Compound & Method & Interfacial energy [J/m^2] \\
\hline
GaN(0001) contacted by MgRh & ML-r²SCAN & 1.5 \\
In2AsP(110) contacted by VPt3 & ML-r²SCAN & 0.4 \\
β-Ga2O3(100) contacted by CoAl & ML-r²SCAN & -1.6 \\
β-Ga2O3(100) contacted by Ti3Rh5 & ML-r²SCAN & -0.4 \\
LaZn on Si(001) & ML-r²SCAN & -0.5 \\
AlAs(001) contacted by TiNi & ML-r²SCAN & 0.5 \\
NiSi2 on O-terminated diamond(111) & ML-r²SCAN & -5.1 \\
GaN(10-10) contacted by Gd3Si5 & ML-r²SCAN & 0.5 \\
MoN on CdZnTe2(110) & ML-r²SCAN & -2.0 \\
Si(100) contacted by TaAl3, with In segregation & ML-r²SCAN & 1.3 \\
RhSi on CdS(10-10) & ML-r²SCAN & 1.5 \\
Ga2AsSb(110) contacted by YGa6 & ML-r²SCAN & 0.2 \\
AlN(0001) contacted by Mo3Os & ML-r²SCAN & 2.8 \\
ZnTe(001) contacted by Zr2Ag & ML-r²SCAN & -0.1 \\
HfSi2 on InGaAs2(001) & ML-r²SCAN & 0.1 \\
GaN(10-10) contacted by ErAu2 & ML-r²SCAN & 0.6 \\